1. germanium/In0.3125Ga0.6875As0.9375P0.0625 heterostructure, pseudomorphic on Ge(001): ML-HSE06 + spin-orbit coupling predicted band gap of Ge 0.72 eV